# Machine-learning estimates for real and hypothetical materials (not first-principles results)

[ML-r2SCAN] orthorhombic ZnCd₂ (Imma): interband ε_2 at 3 eV = 7.18
[ML-r2SCAN] Sc6Ni5Ag (Cmmm): resistivity–mean free path product along the best axis = 8.2 ×10⁻¹⁶ Ω m²
[ML-r²SCAN+rVV10 and r²SCAN] orthorhombic Ag₂O(SeO₃)₂ (Pba2): maximum squared thickness-shear coupling factor = 8.3 %
[ML-r2SCAN] LuFe6Ge6 (P6/mmm): real dielectric function ε_1(633 nm) = 5.4